Neural-network predictions for real and hypothetical materials.

Crystal; Symmetry; Case; Theory; Remark; Result
Ca0.5Pb0.5Zr0.5Sn0.5O3/Sr0.5Pb0.5Zr0.75Ti0.25O3 heterojunction, (001) orientation, at the in-plane lattice constant of LaLuO3; -; -; an ML model of a dielectric-dependent hybrid + spin-orbit coupling; this method failed a lab check; CBM of the second layer relative to the first layer -0.86 eV
BaxPb1−xTiO3 (x = 0.5)/KNbO3 heterojunction, (001) orientation, at the in-plane lattice constant of PbHf0.5Ti0.5O3; -; -; an ML model of a dielectric-dependent hybrid + spin-orbit coupling; this method failed a lab check; VBM of the first layer relative to the second layer 0.58 eV
GeC4O4Mg6; P-1; -; ML-HSE06; -; electronic dielectric constant 4.36
FeH3C4PO4; Cc; substitutional Co impurity at the C site (Co_C); an ML model of the study of a defect (r2SCAN, against HSE06's band edges); further charges may be stable; defect formation energy at mid-gap under the most favorable growth conditions 2.76 eV
amorphous Y51Al29Si20 oxide; -; -; ML-r2SCAN; a learned potential made the glass; predicted energy gap including band tails 4.41 eV
TiPtO4; R3m; -; ML-r2SCAN; -; formation energy from the elements -1.87 eV atom⁻¹
ScZrB; P6_3/mmc; (11-24) facet; ML-r2SCAN; -; γ_surf 1.79 J/m^2
ordered Mg0.25Zn0.75S; R-3m; -; ML-r2SCAN+rVV10; without LO-TO splitting; highest-frequency Γ mode without LO–TO splitting 363 1/cm
InxAl1−xN (x = 0.3125)/InxGa1−xN (x = 0.25) heterojunction, (0001) orientation, at the in-plane lattice constant of ZnO; -; -; ML-HSE06 + spin-orbit coupling; this method failed a lab check; VBM of the first layer relative to the second layer -0.29 eV
SrY2S4; Cmcm; substitutional F impurity at the S site (F_S), in the growth that favours it most; ML-r2SCAN+rVV10 with HSE06 band edges; further charges may be stable; formation energy (E_F = E_g/2) -0.56 eV
Ni88P12 glass; -; -; ML-r2SCAN; "a learned potential made the glass; the modulus is about 15% above a fully relaxed glass's"; tensile modulus 121 GPa
Zn2SeS; Pbcm; -; ML-r2SCAN+rVV10; -; average lattice thermal conductivity κ_L at 300 K without isotope scattering (Boltzmann transport equation, r2SCAN) 10.5 W/m·K
amorphous In56Mo44 oxide; -; -; ML-r2SCAN+rVV10; a learned potential made the glass; formation energy -2.06 eV atom⁻¹
Ta2O5-TiO2-Al2O3-ZrO2 glass (molar ratio 30.3:50.7:10.6:8.5); -; -; ML-r2SCAN with HSE06's shift; "a learned potential made the glass; this method failed a lab check"; predicted Tauc-plot optical bandgap 4.32 eV
MgTiPt2Bi2; I-42d; at 300 K; ML-r2SCAN; -; lattice thermal conductivity κ_l in the absence of isotopic disorder 5.6 W/m·K
SnO2-Ga2O3-GeO2 glass (molar ratio 85.3:5.3:9.5); -; -; ML-r2SCAN+rVV10; a learned potential made the glass; mass density ρ_m 6.31 g/cm³